Estimates, from a fitted model

For each compound: ML-estimated temperature of fusion [K]; ML-estimated atomic volume [Å^3]; ML-estimated thermal conductivity [W/m·K]; ML-estimated formation enthalpy [eV/atom]; ML-estimated modulus of rigidity [GPa]
Rb2NaTlF6, 1117 16.83 1.7 -2.66 20.5
RbSe2, 714 33.9 0.65 -0.74 7.3
Ce$_{26}$Zn$_{9}$Ru$_{8}$, 918 25.9 0.9 -0.36 18.6
Cs3TbCl9I3, 648 35.6 0.39 -1.61 5.4
PtSn$_{3}$, 967 22.5 18 -0.39 34.5
Tb3InP4, 1967 22.6 6.3 -1.34 48.3
K0.14Cs0.86Cl, 879 36.4 0.63 -2.29 8.7
Zr$_{3}$Nb, 1788 21.8 14 -0.06 22.8